Estimated by a model fitted to DFT

Formula  Theory  Remark  Interfacial work of separation [J/m²]
tetragonal MgSiAs2(001) grown on tetragonal Ba2ZrO4(001)  ML-r2SCAN+rVV10  -  1.03
P63/mmc NiSb(10-10) on Fm-3m TbTe(100)  ML-r2SCAN+rVV10  -  1.09
tetragonal Zr2Ni(110) grown on fcc Co(111)  ML-r2SCAN+rVV10  -  4.13
fcc Au(100) grown on orthorhombic CaZrO3(010)  ML-r2SCAN+rVV10  this method failed a lab check: work of separation  1.02
antiperovskite Ti3AlN(111) grown on L12 CuAu3(110)  ML-r2SCAN+rVV10  -  3.47
cubic ScPt3(110) grown on cubic ZnAl2O4(100)  ML-r2SCAN+rVV10  this method failed a lab check: work of separation  2.56
tetragonal CoGa3(100) grown on tetragonal Ni3P(110)  ML-r2SCAN+rVV10  -  2.65
CsCl-type PrCd(111) grown on fluorite-type RaF2(111)  ML-r2SCAN+rVV10  this method failed a lab check: work of separation  0.74
hexagonal MoC(10-10) grown on tetragonal HgI2(001)  ML-r2SCAN+rVV10  this method failed a lab check: work of separation  0.43
hexagonal PtSb(10-10) grown on hexagonal Mg(0001)  ML-r2SCAN+rVV10  -  1.44
trigonal Mg4Ta2O9(0001) grown on trigonal CaI2(0001)  ML-r2SCAN+rVV10  -  0.27
cubic Fe4N(110) grown on rhombohedral RbLaSe2(10-14)  ML-r2SCAN+rVV10  this method failed a lab check: work of separation  1.09
tetragonal ZrH2(101) grown on tetragonal NbP(103)  ML-r2SCAN+rVV10  -  2.51
monoclinic As2S3(010) grown on hexagonal WS2(0001)  ML-r2SCAN+rVV10  -  0.27
M'-GdTaO4(001) grown on cubic CaO(100)  ML-r2SCAN+rVV10  -  1.01
orthorhombic CaAg(010) grown on cubic ScPdSb(110)  ML-r2SCAN+rVV10  this method failed a lab check: work of separation  1.66
triclinic Nb2Se9(001) grown on cubic BaZrO3(100)  ML-r2SCAN+rVV10  -  0.39
R32 Ni3S2(10-11) on P4/mmm BaNb7O9(001)  ML-r2SCAN+rVV10  -  1.32
Pm-3n V3Sb(110) on Fd-3m Ge(111)  ML-r2SCAN+rVV10  this method failed a lab check: work of separation  4.32
cubic LuPd(111) grown on hexagonal Re(0001)  ML-r2SCAN+rVV10  -  3.34
Pmn21 Cu2HgSiS4(010) on I4/mmm Cs2HgO2(101)  ML-r2SCAN+rVV10  -  0.24
cubic Fe3O4(100) grown on hexagonal AgCoO2(10-10)  ML-r2SCAN+rVV10  this method failed a lab check: work of separation  1.69
tetragonal Cu2ZnGeSe4(001) grown on tetragonal AgAuF4(100)  ML-r2SCAN+rVV10  -  0.51
fcc Cu(111) grown on hexagonal Co(10-10)  ML-r2SCAN+rVV10  -  3.65
P-31m Ta2N(11-2-1) on Fm-3m Pb(100)  ML-r2SCAN+rVV10  -  1.91
P6/mmm SrPd5(0001) on C2/m NbTe2(20-1)  ML-r2SCAN+rVV10  -  1.81
bcc V(100) grown on hexagonal KSnAs(10-10)  ML-r2SCAN+rVV10  this method failed a lab check: work of separation  2.42
cubic TmAu(100) grown on cubic ZrIr3(100)  ML-r2SCAN+rVV10  -  4.49
F-43m ZnS(110) on Pm-3m K3AuO(110)  ML-r2SCAN+rVV10  -  0.51
tetragonal WSi2(101) grown on C15 YRh2(110)  ML-r2SCAN+rVV10  -  4.09
orthorhombic LaRh(010) grown on defect chalcopyrite ZnIn2Se4(001)  ML-r2SCAN+rVV10  this method failed a lab check: work of separation  1.89
cubic TiIr3(111) grown on B2 VTc(111)  ML-r2SCAN+rVV10  -  4.86